Rough figures, taken from calculations and perturbed at random.

Entry for Mg_Al-Si_Al in 2H-AlN: approximate HSE06 binding energy (positive if they attract) (between neutral defects) = about 5.2 eV.
[approximate HSE06] The binding energy (positive if they attract) (between neutral defects) for Al on Y's site next to Ca on Y's site in cubic Y2O3 (Ia-3) is 1.25 eV.
The approximate HSE06 number for the binding energy (positive if they attract) (between neutral defects) of Be_Ga-Sc_Ga in wurtzite GaN (P6_3mc) is about 0.00 eV.
If you need the binding energy (positive if they attract) (between neutral defects) for B on Si's site next to interstitial H in 4H-SiC (P63mc), approximate HSE06 gives 4.3 eV.
If you need the binding energy (positive if they attract) (between neutral defects) for Na_Zn-Va_Zn in zinc-blende ZnS (F-43m) (remark: the host may rearrange around Na_Zn–v_Zn(0); Na_Zn–v_Zn can rearrange into a lower defect), approximate HSE06 gives about 1.5 eV.
Entry for Va_Mg-Va_O in MgO (Fm-3m): approximate HSE06 binding energy (positive if they attract) (between neutral defects) = 6.87 eV.
For reference, the approximate HSE06 binding energy (positive if they attract) (between neutral defects) for Zn_In-Va_In in zinc-blende InP (F-43m) (remark: Zn_In–v_In(0) can rearrange into a lower defect; the host may rearrange around Zn_In–v_In(0); Zn_In–v_In can rearrange into a lower defect; v_In(0) can rearrange into a lower defect; the host may rearrange around v_In(0); v_In can rearrange into a lower defect) is 2.27 eV.
In the approximate HSE06 description of Li_Al-Sc_Al in wurtzite AlN (P6_3mc), the binding energy (positive if they attract) (between neutral defects) is -0.4 eV.
